amorphous Al67Si29Zr4 oxide by ML-r2SCAN (remark: a learned potential made the glass) => εs 7.40
amorphous strontium tin oxynitride (Sn/(Sr+Sn) = 0.12, N/(N+O) = 0.42) by ML-r2SCAN (remark: a learned potential made the glass) => εs 16.1
amorphous Sn46In46Ge8 oxide by ML-r2SCAN (remark: a learned potential made the glass) => εs 15.0
amorphous silicon boron oxynitride (B/(Si+B) = 0.43, N/(N+O) = 0.45) by ML-r2SCAN (remark: a learned potential made the glass) => εs 4.99
amorphous Bi₀.₅₃Al₀.₄₇O₁.₅ by ML-r2SCAN (remark: a learned potential made the glass) => εs 17.4
amorphous Hf₀.₃₃Zn₀.₃₂In₀.₂₄Ga₀.₁₁O₁.₅₁ by ML-r2SCAN (remark: a learned potential made the glass) => εs 16.2
amorphous Ge₀.₀₉As₀.₀₄Se₀.₆₄S₀.₂₃ by ML-r2SCAN (remark: a learned potential made the glass) => εs 7.09
amorphous In64Ga26Ge10 oxide by ML-r2SCAN (remark: a learned potential made the glass) => εs 14.3
amorphous W49Si35Zr16 oxide by ML-r2SCAN (remark: a learned potential made the glass) => εs 8.0
amorphous In34La34Y32 oxide by ML-r2SCAN (remark: a learned potential made the glass) => εs 20.1
amorphous Al₀.₇₇P₀.₁₈Sr₀.₀₅O₁.₆₆ by ML-r2SCAN (remark: a learned potential made the glass) => εs 7.32
amorphous Zn₀.₆₅Ga₀.₁₅In₀.₁₂Mg₀.₀₈O₁.₁₄ by ML-r2SCAN (remark: a learned potential made the glass) => εs 12.5
amorphous Co40Zr35Al25 oxynitride with 10% N by ML-r2SCAN (remark: a learned potential made the glass) => εs 16.7
amorphous Al₀.₆Zn₀.₄O₁.₃ by ML-r2SCAN (remark: a learned potential made the glass) => εs 9.7
amorphous Ga₀.₂₁In₀.₀₂Te₀.₂₃Se₀.₅₄ by ML-r2SCAN (remark: a learned potential made the glass) => εs 18.8
amorphous Cu76Ba11Hf10Sc3 oxide by ML-r2SCAN (remark: a learned potential made the glass) => εs 14.3
amorphous La₀.₄₄Al₀.₃₂Hf₀.₂₄O₁.₆₂ by ML-r2SCAN (remark: a learned potential made the glass) => εs 18.7
amorphous B52La29Hf19 oxynitride with 38% N by ML-r2SCAN (remark: a learned potential made the glass) => εs 15.4
amorphous Ni55Ta45 oxide by ML-r2SCAN (remark: a learned potential made the glass) => εs 16.1
amorphous Mg₀.₅₈K₀.₄₂O₀.₇₉ by ML-r2SCAN (remark: a learned potential made the glass) => εs 9.5
amorphous Ge70As17Al13 oxide by ML-r2SCAN (remark: a learned potential made the glass) => εs 6.12
amorphous Ga₀.₂₁As₀.₃₁S₀.₄₈ by ML-r2SCAN (remark: a learned potential made the glass) => εs 11.8
amorphous Sn₀.₅₃Ge₀.₃₃W₀.₁₄O₂.₁₄ by ML-r2SCAN (remark: a learned potential made the glass) => εs 11.5
amorphous B₀.₇₂Hf₀.₁₉Nb₀.₀₉O₁.₆₉ by ML-r2SCAN (remark: a learned potential made the glass) => εs 6.98